Properties predicted by machine learning for possibly hypothetical materials (not first-principles results)

## monoclinic NaYBeF<sub>6</sub> (P2<sub>1</sub>/m, No. 11), neutral vacancy on the F sublattice, F-rich
ML-DFT-r2SCAN results
defect formation energy: 6.91 eV

## orthorhombic Sr<sub>2</sub>Ca<sub>2</sub>Bi<sub>2</sub>Se (P2<sub>1</sub>2<sub>1</sub>2, No. 18), neutral vacancy on the Se sublattice, Se-rich
ML-HSE06+D3 results
defect formation energy: 5.03 eV

## YFeWO6 (C2/c), neutral W vacancy, W-rich
ML-DFT-r2SCAN results
defect formation energy: 13.97 eV

## cubic Ni<sub>17</sub>In<sub>12</sub>Si<sub>20</sub> (I-43m, No. 217), neutral vacancy on the Ni sublattice, Ni-rich
ML-DFT-r2SCAN results
defect formation energy: 0.73 eV

## Sr4Pr4CoSO10 (C2), neutral S vacancy, S-rich
ML-DFT-r2SCAN results
defect formation energy: 5.55 eV

## monoclinic Na<sub>2</sub>SnIr<sub>2</sub>S<sub>6</sub> (C2/m, No. 12), neutral vacancy on the S sublattice, S-rich
ML-DFT-r2SCAN results
defect formation energy: 2.47 eV

## InSb2Te4 (R-3m), neutral Te vacancy, Te-rich
ML-r2SCAN+rVV10 results
defect formation energy: 1.00 eV

## tetragonal W<sub>2</sub>Ga<sub>5</sub>SiB<sub>2</sub> (P4/mbm, No. 127), neutral vacancy on the B sublattice, B-rich
ML-DFT-r2SCAN results
defect formation energy: 0.03 eV

## HfNi2Ir (P4/mmm), neutral Hf vacancy, Hf-rich
ML-DFT-PBEsol results
defect formation energy: 5.30 eV

## yttrium silver nitride (Y3AgN) (Imma, orthorhombic), neutral missing N atom (v_{N}), at the N-rich extreme
ML-DFT-r2SCAN results
defect formation energy: 4.24 eV

## rhombohedral AlC (R-3m, No. 166), neutral vacancy on the C sublattice, C-rich
ML-DFT-r2SCAN results
defect formation energy: 0.69 eV

## Ir2Zr5 (C2/m), neutral Zr vacancy, Zr-rich
ML-DFT-r2SCAN results
defect formation energy: 2.28 eV

## trigonal Ba<sub>2</sub>SnTe<sub>3</sub> (P-3m1, No. 164), neutral vacancy on the Te sublattice, Te-rich
ML-HSE06+D3 results
defect formation energy: 3.21 eV

## monoclinic Ni<sub>2</sub>Cr<sub>2</sub>Se<sub>5</sub> (C2/m, No. 12), neutral vacancy on the Cr sublattice, Cr-rich
ML-r2SCAN+rVV10 results
defect formation energy: 2.68 eV

## monoclinic Ga<sub>2</sub>Ti<sub>2</sub>O<sub>7</sub> (C2/m, No. 12), neutral vacancy on the Ti sublattice, Ti-rich
ML-DFT-r2SCAN results
defect formation energy: 13.74 eV

## monoclinic Ta<sub>7</sub>Si (C2/m, No. 12), neutral vacancy on the Si sublattice, Si-rich
ML-DFT-r2SCAN results
defect formation energy: 3.38 eV

## Ra3Nb2Zn6Po2Au6 (P4/mmm), neutral Zn vacancy, Zn-rich
ML-DFT-r2SCAN results
defect formation energy: 0.88 eV

## tetragonal LaScZn<sub>2</sub> (P4/mmm, No. 123), neutral vacancy on the Zn sublattice, Zn-rich
ML-DFT-r2SCAN results
defect formation energy: 1.19 eV

## tetragonal RbBaUS<sub>4</sub> (I4mm, No. 107), neutral vacancy on the U sublattice, U-rich
ML-r2SCAN+rVV10 results
defect formation energy: 7.68 eV

## trigonal CIF<sub>3</sub> (P-31m, No. 162), neutral vacancy on the C sublattice, C-rich
ML-r2SCAN+rVV10 results
defect formation energy: 2.98 eV

## trigonal Nd<sub>28</sub>Si<sub>2</sub>O<sub>41</sub> (P-3, No. 147), neutral vacancy on the Nd sublattice, Nd-rich
ML-DFT-r2SCAN results
defect formation energy: 2.27 eV

## Mg2HfS4 (Pnma), neutral S vacancy, S-rich
ML-r2SCAN+rVV10 results
defect formation energy: 4.34 eV

## monoclinic MgMnTe<sub>4</sub> (P2<sub>1</sub>/c, No. 14), neutral vacancy on the Mn sublattice, Mn-rich
ML-DFT-r2SCAN results
defect formation energy: 1.66 eV

## rhombohedral Al<sub>5</sub>Nb<sub>3</sub>N<sub>8</sub> (R-3m, No. 166), neutral vacancy on the N sublattice, N-rich
ML-DFT-r2SCAN results
defect formation energy: 2.72 eV

## Y4CuSe2S (P2/m), neutral Cu vacancy, Cu-rich
ML-DFT-r2SCAN results
defect formation energy: 0.57 eV

## tetragonal TiVN<sub>2</sub> (P4/mmm, No. 123), neutral vacancy on the N sublattice, N-rich
ML-DFT-r2SCAN results
defect formation energy: 2.45 eV

## orthorhombic BaCu<sub>2</sub>P<sub>4</sub> (Fddd, No. 70), neutral vacancy on the P sublattice, P-rich
ML-DFT-r2SCAN results
defect formation energy: 1.53 eV

## rhombohedral ordered Mg<sub>0.75</sub>Zn<sub>0.25</sub>CrC<sub>2</sub> (R-3m, No. 166), neutral vacancy on the C sublattice, C-rich
ML-DFT-r2SCAN results
defect formation energy: -0.05 eV

## orthorhombic Sr<sub>4</sub>As<sub>2</sub>O (Pnma, No. 62), neutral vacancy on the O sublattice, O-rich
ML-DFT-r2SCAN results
defect formation energy: 6.60 eV

## tetragonal RaLaFe<sub>2</sub>O<sub>5</sub> (P4/mmm, No. 123), neutral vacancy on the O sublattice, O-rich
ML-r2SCAN+U results
defect formation energy: 4.37 eV

## tetragonal Fe<sub>5</sub>Ga<sub>2</sub>P (I4/mcm, No. 140), neutral vacancy on the P sublattice, P-rich
ML-DFT-r2SCAN results
defect formation energy: 2.20 eV

## cubic PtSbSe (P2<sub>1</sub>3, No. 198), neutral vacancy on the Se sublattice, Se-rich
ML-r2SCAN+D4 results
defect formation energy: 1.51 eV